A fitted model's guesses for possibly hypothetical materials (not calculations)

Calculations on orthorhombic anhydrous magnesium sulfate (No. 42) with ML-r2SCAN meta-GGA yield an electronic permittivity by r2SCAN of 2.40. With ML-HSE06 hybrid DFT, we obtain for orthorhombic K<sub>2</sub>BeSiS<sub>4</sub> (No. 70) an electronic permittivity of 3.51. With ML-r2SCAN meta-GGA, we obtain for cubic K<sub>2</sub>AlCoSe<sub>3</sub> (No. 215) an electronic permittivity by r2SCAN of 5.25. With ML-HSE06 hybrid DFT, we obtain for CuNb3O8 (Cmcm) an electronic permittivity of 5.10. Calculations on triclinic NiGeO<sub>2</sub> (No. 1) with ML-r²SCAN+U and HSE06 yield an electronic permittivity of 5.29. Calculations on orthorhombic ordered Mg<sub>0.75</sub>Cd<sub>0.25</sub>O (No. 65) with ML-r2SCAN meta-GGA yield an electronic permittivity of 3.53. Calculations on trigonal Bi<sub>4</sub>SiSe<sub>7</sub> (No. 164) with ML-r²SCAN and r²SCAN+rVV10 yield an electronic permittivity of 18.7. Calculations on monoclinic KBi(NO<sub>3</sub>)Cl<sub>3</sub> (No. 14) with ML-r2SCAN meta-GGA yield an electronic permittivity of 3.06. Calculations on Zr3TiO8 (P-43m) with ML-r2SCAN meta-GGA yield an electronic permittivity by r2SCAN of 5.37. Calculations on orthorhombic Rb<sub>2</sub>Pb(NO<sub>2</sub>)<sub>2</sub>Cl<sub>2</sub> (No. 64) with ML-HSE06 hybrid DFT yield an electronic permittivity of 2.83. Calculations on In28Ga3AsO48 (P-1) with ML-HSE06 hybrid DFT yield an electronic permittivity of 4.19. Calculations on orthorhombic dialuminium titanium pentaoxide (No. 63) with ML-HSE06 hybrid DFT yield an electronic permittivity of 3.68. With ML-r2SCAN meta-GGA, we obtain for rhombohedral lanthanum scandium borate (No. 155) an electronic permittivity of 3.49. Calculations on rhombohedral zinc metatitanate (No. 148) with ML-r2SCAN meta-GGA yield an electronic permittivity by r2SCAN of 5.28. With ML-r2SCAN meta-GGA, we obtain for rhombohedral Li<sub>3</sub>BaMnN<sub>3</sub> (No. 148) an electronic permittivity by r2SCAN of 6.41. Calculations on trigonal K<sub>3</sub>NaCu<sub>2</sub>H<sub>6</sub> (No. 164) with ML-HSE06 hybrid DFT yield an electronic permittivity of 3.06. Calculations on trigonal DyTiSbO<sub>6</sub> (No. 149) with ML-HSE06 hybrid DFT yield an electronic permittivity of 4.01. Calculations on MnAlSi (I4mm) with ML-HSE06 hybrid DFT yield an electronic permittivity of 16.1. Calculations on monoclinic NaCu(SO<sub>4</sub>)<sub>2</sub> (No. 12) with ML-HSE06 hybrid DFT yield an electronic permittivity of 3.93. Calculations on Na2Zn4W4SiO16F6 (C2/m) with ML-r²SCANh yield an electronic permittivity of 3.40. With ML-HSE06 hybrid DFT, we obtain for Ca2GaF7 (R-3c) an electronic permittivity of 2.05. With ML-r2SCAN meta-GGA, we obtain for monoclinic MoMn<sub>2</sub>P<sub>12</sub> (No. 15) an electronic permittivity by r2SCAN of 19.9. Calculations on tetragonal Sn<sub>9</sub>As<sub>4</sub>P<sub>2</sub>S<sub>9</sub> (No. 109) with ML-r2SCAN meta-GGA yield an electronic permittivity by r2SCAN of 10.1. With ML-r2SCAN meta-GGA, we obtain for orthorhombic Pb<sub>2</sub>CuUS<sub>5</sub> (No. 36) an electronic permittivity of 10.1.